# Predictions of a model fitted to DFT for materials that may not exist (not simulated directly)

ML-DFT-r2SCAN gives Ba in Ta at 400 K a free energy of solute segregation to grain boundaries of -1.71 eV.

ML-r2SCAN+rVV10 with HSE06 band edges gives the Ag(111)/1L-GeSe junction (remark: this method failed a lab check) an n-type barrier height of 0.84 eV.